1. MgSn2Se5 in P21/c, (11-1) surface: ML-r2SCAN+rVV10 E_surf 0.4 J/m2
2. Rb2Hf3O6(O2) in Cmcm, (100) surface plane: ML-r2SCAN E_surf 0.2 J/m2